Calculated results with some random noise added

With approximate DFT-HSE06, we obtain for a F_O-N_O pair in hafnia (HfO₂) (Pca2₁, No. 29) (remark: the host may rearrange around F_O–N_O(+6); F_O–N_O(+6) may not be converged; F_O–N_O(+5) may not be converged) a transition level below conduction band (+6/+5) of 5.87 eV.
Calculations on O on C's site next to O on C's site in C (Fd-3m) with approximate DFT-HSE06 yield a transition level below conduction band (-1/-2) of 0.11 eV.
With approximate DFT-HSE06, we obtain for Zr on Sc's site next to interstitial H in cubic Sc2O3 (Ia-3) a transition level below conduction band (+2/0) of 2.17 eV.
With approximate DFT-HSE06, we obtain for a C_Si-Sc_Si pair in 4H-silicon carbide (P6₃mc, No. 186) a transition level below conduction band (0/-1) of 2.4 eV.
With approximate DFT-HSE06, we obtain for a Mg_Ga-v_Ga pair in wurtzite gallium(III) nitride (P6₃mc, No. 186) (remark: the host may rearrange around Mg_Ga–v_Ga(0); Mg_Ga–v_Ga can rearrange into a lower defect) a transition level below conduction band (0/-1) of 1.74 eV.
Calculations on Zn vacancy in zinc-blende ZnS (F-43m) with approximate DFT-HSE06 (remark: the host may rearrange around v_Zn(+1)) yield a transition level below conduction band (+1/0) of 2.88 eV.
Calculations on Ga vacancy in InGaZnO4 (P2/m) (an ordered alloy) with approximate DFT-HSE06 (remark: the host may rearrange around v_Ga(0); v_Ga can rearrange into a lower defect) yield a transition level below conduction band (0/-3) of 1.58 eV.
With approximate DFT-HSE06, we obtain for a C_O-N_O pair in corundum (aluminum oxide) a transition level below conduction band (-1/-2) of 2.72 eV.